Surrogate-model predictions

Calculations on F_Si–V_Si pair carrying total charge -1 in SiC (F-43m) (3C) with estimated r2SCAN yield a migration barrier of 5.79 eV.